Machine-learning estimates, not calculations

[surrogate DFT-HSE06] monoclinic zirconia, Sr_Zr–W_Zr complex (remark: shallow levels aren't counted): (0/-) acceptor level above the valence band = 3.4 eV
[surrogate DFT-HSE06] zinc-blende cadmium telluride, F_Te–Ge_Cd complex: association energy (positive means attraction) for F_Te^{-} + Ge_Cd^{0} ⇌ (F_Te–Ge_Cd)^{-} = 0.88 eV